Mn6AsCo (space group No. 123) | ML-DFT-r2SCAN | zero-point energy: 33.9 meV per atom
AlCo2B2 (space group I4/mmm) | ML-DFT-r2SCAN | ratio of absorption cross-section to particle volume for a small sphere suspended in water at wavelengths of 700 to 1350 nm: 6.16 μm²/μm³